Please note that all values here are machine-learned estimates of the indicated method's results, not actual calculations or measurements. Some random noise has been added.

For a complex of one vacancy and one B and three Sn on adjoining lattice sites in germanium, we find the estimated HSE06 total binding energy (energy released on assembling the neutral cluster from isolated neutral defects) to be about 1.91 eV.
Note on the Fe_i defect adjacent to a substitutional N atom in germanium: association energy (energy released on pairing, with all species neutral) with estimated HSE06 is 2.5 eV.
What does estimated HSE06 give for the defect binding energy (pair and separate parts all uncharged, positive means bound) of the 1NN complex of the F_Ge substitutional defect with Ba substituting for Si in SiGe (F-43m)? 3.6 eV.
Estimated HSE06 binding energy (separated minus paired, all defects neutral) for Br occupying one Ge site as a nearest neighbour of substitutional N on the Si site in SiGe, ordered as zinc blende (the real alloy is random): 2.5 eV.
Next is a complex of substitutional Y on the Ge site and one Hf atom in an interstitial position at nearest-neighbour separation in Ge (Fd-3m) (remark: all defects neutral), where estimated HSE06 puts the defect-pair binding energy at 2.75 eV.
The estimated HSE06 interstitial trapping energy (energy before capture minus energy after, neutral charge states throughout) for the complex formed when a single Al interstitial joins a single ZnV defect in Ge (Fd-3m) is 4.7 eV.
Using estimated HSE06, we find that the vacancy-dopant cluster binding energy (amount by which the neutral cluster lies below all its isolated neutral parts) for a monovacancy with two Zn substituted in its first shell in silicon is about 3.5 eV.
